Values estimated by a neural network for real and hypothetical materials

With ML-DFT-r2SCAN, we obtain for orthorhombic ZnIn2Ag6 (Imm2) a vib. free energy (1000 K) of -531 meV atom⁻¹.
Calculations on hexagonal Ca(AlF4)3 (P6_3/m) with ML-DFT-r2SCAN yield a vib. free energy (1000 K) of -250 meV atom⁻¹.
Calculations on orthorhombic In2VO5 (Pnma) with ML-DFT-r2SCAN yield a vib. free energy (1000 K) of -219 meV atom⁻¹.
With ML-r2SCAN+rVV10, we obtain for trigonal Bi4SnS7 (P-3m1) a vib. free energy (1000 K) of -454 meV atom⁻¹.
With ML-r2SCAN+rVV10, we obtain for monoclinic SrTbAgPo3 (C2/m) a vib. free energy (1000 K) of -588 meV atom⁻¹.
Calculations on cubic K2ThTeO6 (Fm-3m) with ML-DFT-r2SCAN yield a vib. free energy (1000 K) of -269 meV atom⁻¹.
With ML-r2SCAN+U, we obtain for monoclinic Cu4VO4 (C2/m) a vib. free energy (1000 K) of -279 meV atom⁻¹.
Calculations on triclinic Mg15BeSnSi15As32 (P1) with ML-DFT-r2SCAN yield a vib. free energy (1000 K) of -334 meV atom⁻¹.
With ML-r2SCAN+rVV10, we obtain for orthorhombic K2Na2HgBi2 (Pbam) a vib. free energy (1000 K) of -565 meV atom⁻¹.
With ML-DFT-r2SCAN, we obtain for orthorhombic BaPb2Hf2S7 (Cmc2_1) a vib. free energy (1000 K) of -431 meV atom⁻¹.
With ML-DFT-r2SCAN, we obtain for orthorhombic ordered Ba0.5Ca0.5Si2 (Pbam) a vib. free energy (1000 K) of -360 meV atom⁻¹.
With ML-r2SCAN+rVV10, we obtain for cubic BaGa2Se4 (Fd-3m) a vib. free energy (1000 K) of -469 meV atom⁻¹.
With ML-r2SCAN+rVV10, we obtain for rhombohedral RbSmTe2 (R-3m) a vib. free energy (1000 K) of -550 meV atom⁻¹.
With ML-DFT-r2SCAN, we obtain for orthorhombic CaAl (Cmcm) a vib. free energy (1000 K) of -377 meV atom⁻¹.
Calculations on cubic LiGa5S8 (F-43m) with ML-DFT-r2SCAN yield a vib. free energy (1000 K) of -318 meV atom⁻¹.
Calculations on orthorhombic Cs9K3CaY3Bi4Sb4 (Pccm) with ML-DFT-r2SCAN yield a vib. free energy (1000 K) of -614 meV atom⁻¹.